Estimated by a model fitted to DFT

When Re on Al's site next to interstitial Na in alpha-Al2O3 (space group R-3c) is calculated with ML-HSE06, the binding energy of the complex formed via Re_Al(0) + Na_i(+1) → Re_Al–Na_i(+1) is 0.28 eV.

When mobile interstitial Ba in the +2 charge state in bulk hexagonal BN is calculated with ML-predicted HSE06, the kinetic barrier to long-range diffusion is 0.55 eV.

When a N atom at an interstitial site beside a P atom occupying a C site in 3C-SiC is calculated with ML-predicted HSE06, the binding energy at E_F = the valence band's top is -0.81 eV.

When a N_Te substitution paired with a Ti_Zn substitution in zinc-blende ZnTe is calculated with estimated HSE06, the binding energy (Fermi level at mid-gap) is 0.4 eV.